{"compound": "Pd2UGe2", "space_group": "I4/mmm", "method": "ML-r2SCAN", "D(EF) [per eV per atom]": 0.577}
{"compound": "Re2Mo3C4", "space_group": "P6_3/mmc", "method": "ML-r2SCAN", "D(EF) [per eV per atom]": 0.255}
{"compound": "Ni6Ta12Ge", "space_group": "P3m1", "method": "ML-r2SCAN", "D(EF) [per eV per atom]": 0.85}
{"compound": "BiHf2As", "space_group": "R3m", "method": "ML-r2SCAN", "D(EF) [per eV per atom]": 0.076}
{"compound": "Ir2Bi9Ga3V6Al3", "space_group": "I-4", "method": "ML-r2SCAN+rVV10", "D(EF) [per eV per atom]": 0.293}
{"compound": "Ag2Bi3Ge", "space_group": "P2_1/m", "method": "ML-r2SCAN", "D(EF) [per eV per atom]": 0.370}
{"compound": "Rh2Pt2Ni2CoY4", "space_group": "P-62m", "method": "ML-r2SCAN", "D(EF) [per eV per atom]": 0.476}
{"compound": "Bi2In2Ho5", "space_group": "P4/mcc", "method": "ML-r2SCAN", "D(EF) [per eV per atom]": 0.449}
{"compound": "AlAg2BaTe4", "space_group": "I-42m", "method": "ML-r2SCAN+rVV10", "D(EF) [per eV per atom]": 0.418}
{"compound": "Zn6Mn", "space_group": "R-3m", "method": "ML-r2SCAN", "D(EF) [per eV per atom]": 0.298}
{"compound": "Tc8GeSi", "space_group": "Amm2", "method": "ML-r2SCAN", "D(EF) [per eV per atom]": 0.685}
{"compound": "Bi6ZnHf10", "space_group": "P-31m", "method": "ML-r2SCAN", "D(EF) [per eV per atom]": 0.549}
{"compound": "Hf6FeBa2", "space_group": "P-62m", "method": "ML-r2SCAN", "D(EF) [per eV per atom]": 0.90}
{"compound": "Pt3SeSn4", "space_group": "Pm", "method": "ML-r2SCAN", "D(EF) [per eV per atom]": 0.283}
{"compound": "ZrSrP2", "space_group": "P-3m1", "method": "ML-r2SCAN", "D(EF) [per eV per atom]": 0.116}
{"compound": "CuPd4La", "space_group": "Cmmm", "method": "ML-r2SCAN", "D(EF) [per eV per atom]": 0.391}
{"compound": "BiAu11Sr", "space_group": "C2/m", "method": "ML-r2SCAN", "D(EF) [per eV per atom]": 0.274}
{"compound": "TiF2Zn", "space_group": "Fm-3m", "method": "ML-r2SCAN", "D(EF) [per eV per atom]": 0.323}
{"compound": "Co3FeB7", "space_group": "Cmcm", "method": "ML-r2SCAN", "D(EF) [per eV per atom]": 0.253}
{"compound": "Mo2Ni5Pt5", "space_group": "C2/m", "method": "ML-r2SCAN", "D(EF) [per eV per atom]": 0.83}
{"compound": "Sn7Ag24Fe", "space_group": "Imm2", "method": "ML-r2SCAN", "D(EF) [per eV per atom]": 0.275}
{"compound": "SnIn3Pd4", "space_group": "Im-3m", "method": "ML-r2SCAN", "D(EF) [per eV per atom]": 0.293}
{"compound": "RhCa2As2", "space_group": "P-4m2", "method": "ML-r2SCAN", "D(EF) [per eV per atom]": 0.547}
{"compound": "YAg2Ba2", "space_group": "Immm", "method": "ML-r2SCAN", "D(EF) [per eV per atom]": 0.91}
{"compound": "ScTaS2", "space_group": "R3m", "method": "ML-r2SCAN", "D(EF) [per eV per atom]": 0.0570}
{"compound": "Ga5Co2Ca", "space_group": "Immm", "method": "ML-r2SCAN", "D(EF) [per eV per atom]": 0.542}
{"compound": "Ga3Pt2Mg3", "space_group": "Cmcm", "method": "ML-r2SCAN", "D(EF) [per eV per atom]": 0.339}
{"compound": "Rh16La4Ca3Sr", "space_group": "F-43m", "method": "ML-r2SCAN", "D(EF) [per eV per atom]": 0.72}
{"compound": "Zr8AgBi3SbPd2", "space_group": "Ima2", "method": "ML-r2SCAN+rVV10", "D(EF) [per eV per atom]": 0.673}
{"compound": "Y2ZrSi2Ni7Ge8", "space_group": "Fm-3m", "method": "ML-r2SCAN", "D(EF) [per eV per atom]": 0.365}
{"compound": "La2Hf5Sn2GePd", "space_group": "P1", "method": "ML-r2SCAN", "D(EF) [per eV per atom]": 0.705}
{"compound": "K2LiCrTe4", "space_group": "P21", "method": "ML-r2SCAN+rVV10", "D(EF) [per eV per atom]": 0.250}